# Neural-network predictions for possibly hypothetical materials (not simulated directly)

Cu1 O8 Ta3 (space group Pmma) by ML-r²SCAN -> direction-averaged phonon thermal conductivity of the isotopically pure crystal at 300 K from the Boltzmann transport equation with r2SCAN 2.8 W m⁻¹ K⁻¹
Cs1 Ge1 P3 Zn2 (space group Ama2), temperature: 300 by ML-r²SCAN -> direction-averaged phonon thermal conductivity of the isotopically pure crystal at 300 K from the Boltzmann transport equation with r2SCAN 4 W m⁻¹ K⁻¹
Ag4HfSe4 (space group I-42m), at 300 K by ML-r2SCAN+rVV10 -> monoisotopic lattice thermal conductivity 0.4 W m⁻¹ K⁻¹
Rh1 S1 Sc1 (space group P21/c), temperature: 300 by ML-r²SCAN -> direction-averaged phonon thermal conductivity of the isotopically pure crystal at 300 K from the Boltzmann transport equation with r2SCAN 5 W m⁻¹ K⁻¹
Cs2AgSm3Te6 (space group C2/c), temperature: 300 by ML-r²SCAN -> direction-averaged phonon thermal conductivity of the isotopically pure crystal at 300 K from the Boltzmann transport equation with r2SCAN 0.6 W m⁻¹ K⁻¹
Ca2 O5 S1 (space group P21/c), temperature: 300 by ML-r²SCAN -> direction-averaged phonon thermal conductivity of the isotopically pure crystal at 300 K from the Boltzmann transport equation with r2SCAN 1.7 W m⁻¹ K⁻¹
Ge1 K2 Pt6 S13 Zn1 (space group P-1), at 300 K by ML-r²SCAN -> monoisotopic lattice thermal conductivity 1.7 W m⁻¹ K⁻¹
Ba1 Ru2 Si9 (space group C2/c) by ML-r²SCAN -> direction-averaged phonon thermal conductivity of the isotopically pure crystal at 300 K from the Boltzmann transport equation with r2SCAN 8 W m⁻¹ K⁻¹
As3 P1 Si2 Zn2 (space group C2) by ML-r2SCAN+rVV10 -> direction-averaged phonon thermal conductivity of the isotopically pure crystal at 300 K from the Boltzmann transport equation with r2SCAN 22 W m⁻¹ K⁻¹
C1 N2 Rb2 (space group C2/m), at 300 K by ML-r²SCAN -> monoisotopic lattice thermal conductivity 1.5 W m⁻¹ K⁻¹
Mg9Be2ZnO12 (space group P-43m) by ML-r²SCAN -> direction-averaged phonon thermal conductivity of the isotopically pure crystal at 300 K from the Boltzmann transport equation with r2SCAN 30 W m⁻¹ K⁻¹
Hg1 Li2 Si1 Te4 (space group I-42m), temperature: 300 by ML-r2SCAN+rVV10 -> direction-averaged phonon thermal conductivity of the isotopically pure crystal at 300 K from the Boltzmann transport equation with r2SCAN 1.5 W m⁻¹ K⁻¹
Cd1 In1 P1 Se1 (space group R3m) by ML-r2SCAN+rVV10 -> direction-averaged phonon thermal conductivity of the isotopically pure crystal at 300 K from the Boltzmann transport equation with r2SCAN 11 W m⁻¹ K⁻¹
Ag2ScGaTe2S2 (space group C2), temperature: 300 by ML-r²SCAN -> direction-averaged phonon thermal conductivity of the isotopically pure crystal at 300 K from the Boltzmann transport equation with r2SCAN 0.5 W m⁻¹ K⁻¹
K3VO4·3H2O (space group R3), at 300 K by ML-r²SCAN -> monoisotopic lattice thermal conductivity 1.1 W m⁻¹ K⁻¹
Al1 C1 Li1 (space group Pnma), temperature: 300 by ML-r2SCAN+rVV10 -> direction-averaged phonon thermal conductivity of the isotopically pure crystal at 300 K from the Boltzmann transport equation with r2SCAN 23 W m⁻¹ K⁻¹
Ba3 Ge1 S5 (space group Pnma), temperature: 300 by ML-r2SCAN+rVV10 -> direction-averaged phonon thermal conductivity of the isotopically pure crystal at 300 K from the Boltzmann transport equation with r2SCAN 0.8 W m⁻¹ K⁻¹
Cs8 Hf1 Mo6 O24 (space group C2/m), at 300 K by ML-r²SCAN -> monoisotopic lattice thermal conductivity 0.5 W m⁻¹ K⁻¹
K4La3YCd4S12 (space group R-3c) by ML-r2SCAN+rVV10 -> direction-averaged phonon thermal conductivity of the isotopically pure crystal at 300 K from the Boltzmann transport equation with r2SCAN 1.3 W m⁻¹ K⁻¹
F4 Ge1 (space group I4/mmm) by ML-r2SCAN+rVV10 -> direction-averaged phonon thermal conductivity of the isotopically pure crystal at 300 K from the Boltzmann transport equation with r2SCAN 6 W m⁻¹ K⁻¹
Pd9 Rb6 S8 Se4 (space group P-1), at 300 K by ML-r2SCAN+rVV10 -> monoisotopic lattice thermal conductivity 0.9 W m⁻¹ K⁻¹
BaNd2O4 (space group Fd-3m) by ML-r²SCAN -> direction-averaged phonon thermal conductivity of the isotopically pure crystal at 300 K from the Boltzmann transport equation with r2SCAN 9 W m⁻¹ K⁻¹
Au1 Cs1 Se3 Si1 (space group C2/m), temperature: 300 by ML-r²SCAN -> direction-averaged phonon thermal conductivity of the isotopically pure crystal at 300 K from the Boltzmann transport equation with r2SCAN 0.5 W m⁻¹ K⁻¹
SrTe3 (space group Pc), at 300 K by ML-r2SCAN+rVV10 -> monoisotopic lattice thermal conductivity 0.5 W m⁻¹ K⁻¹